Estimates, from a fitted model

Columns: ML-estimated zero-frequency dielectric constant; ML-estimated formation enthalpy [eV atom⁻¹]; ML-estimated bulk modulus [GPa]
Nd4GeO4Se4, 17.5 -2.7 80
V₄Ba₃Rb₂O₁₄, 10.0 -2.8 37
Fe₃Y₇O₁₄H, 14.5 -3.2 140
MnSi₆Ca₈Se₂₁, 11.2 -1.3 43
Cd₃Yb₂SeO₅, 17.2 -2.3 110
Sc₂Sr₃Rb₂N₆O₂₂, 6.9 -1.6 40
PbMg₀.₁₉₄Sr₀.₀₀₆Nb₀.₄Ti₀.₄O₃, 242 -2.4 90
Be₂KCl₅, 4.99 -1.9 15
In₂LuO₄, 12.2 -2.6 170
As₂TeIClO₈, 9.2 -1.1 29
Ba₂LuNb₀.₃Ta₀.₇O₆, 33.9 -3.5 150
Ba2MgC2O7, 8.5 -2.6 66
Gd₃ScO₆ (space group R-3, rhombohedral), 14.4 -3.8 150
FeTlMg₃Se₅, 11.3 -1.0 37
Sr₀.₄Ba₀.₆IrO₃, 20.6 -1.9 150
Ir₂TeO₆ (space group P4₂/mnm, tetragonal), 13.4 -0.9 210
ErSr₄B₃O₁₀, 10.5 -3.3 80
Gd3Y2Al3Se12, 16.4 -1.7 61
Pb₄Y₆O₁₃, 24.4 -2.9 80
Sc0.58Al0.42N, 30.1 -1.9 200
ZrGe₃O₈, 16.6 -2.4 230
Ga₃CsH₄O₇, 8.3 -1.8 49
Sc₂CoS₄, 13.9 -1.7 80
CdKErSe₃ (space group Cmcm, orthorhombic), 11.8 -1.5 30
Bi₆Zn₄O₁₃, 26.6 -1.4 68
Ca2MgTeO6, 13.1 -2.7 140
NdTaGeO6 (space group Pnma), 25.4 -3.0 150
Al₃ErSr₄O₁₀ (space group Cm, monoclinic), 11.7 -3.4 110
YbNaKF₅, 7.1 -3.7 42
BaTi2PbO6, 327 -3.0 100
DyCaOP, 17.8 -2.6 90
Fe0.4Ni0.6F2, 5.6 -2.4 110